Task: estimate the ML-r2SCAN+rVV10 result for the dilute limit of Cu doping in Te (R3̄m).
Answer: solution energy referenced to the solute's elemental chemical potential 0.27 eV

Q: What does ML-DD-r2SCANH with spin-orbit coupling give for K1 O3 Sb1 Sr1 (Cm)?
A: The estimated electronic band gap is 5.33 eV.

Q: What does ML-r2SCAN+rVV10 give for a Re (101̄0)/RbDyS₂ (101̄1) junction (remark: this method failed a lab check)?
A: The interfacial work of separation is 1.20 J/m^2.

Task: estimate the ML-DFT-r2SCAN result for the Ca2 O4 Si1(001) surface (Cm).
Answer: VBM depth below vacuum 5.00 eV

Task: estimate the ML-r2SCAN on a learned potential's paths result for vacancy-mediated Mg self-diffusion in Ge1 Mg2 (Fm3̄m) (ion charge: 2, path: the easiest).
Answer: Em 0.51 eV

Task: estimate the ML-r2SCAN+rVV10 with HSE06 band edges result for Si (100) covered by BiSe₂ (100), coincidence cell 4.
Answer: VBM of BiSe₂ relative to Si 0.08 eV

Q: What does ML-RPBE give for the Al1 Fe2 Li1(114) surface (I4/mmm)?
A: The DFT-RPBE adsorption energy E_ads of N is -1.04 eV.

Task: estimate the ML-r2SCAN+rVV10 with HSE06 band edges result for a F-for-Te substitution in Ag1 Cs3 Te2 (R3̄c) (remark: further charges may be stable).
Answer: (0/−1) CTL above the VBM 1.96 eV

Task: estimate the ML-DFT-r2SCAN result for amorphous Hf40Ti39Lu21 oxide (remark: a learned potential made the glass).
Answer: static dielectric constant ε0 21.1

Task: estimate the ML-r2SCAN+rVV10 result for Al2 Be3 Ge1 Se4 (C2).
Answer: estimated electronic band gap 1.90 eV

Task: estimate the ML-DFT-r2SCAN result for amorphous P22Se78 (remark: a learned potential made the glass).
Answer: static dielectric constant ε0 9.8

Task: estimate the ML-DFT-r2SCAN result for amorphous Fe95Al5 oxynitride with 30% N (remark: a learned potential made the glass).
Answer: static dielectric constant ε0 16.4